Estimated by a model fitted to DFT

cubic CuAu₃(111) grown on cubic YH₂(111) / ML-r²SCAN+rVV10 / W_sep 2.1 J/m²
cubic Co₂FeAl(111) grown on cubic GaAs(111)B / ML-r²SCAN+rVV10 (remark: this method failed a lab check: work of separation) / W_sep 3.3 J/m²
Fm-3m GeTe(111) on P-3m1 SrMg2As2(0001) / ML-r²SCAN+rVV10 / W_sep 0.8 J/m²
tetragonal Ti₅Te₄(110) grown on rhombohedral BaTiF₆(101̄0) / ML-r²SCAN+rVV10 (remark: this method failed a lab check: work of separation) / W_sep 0.4 J/m²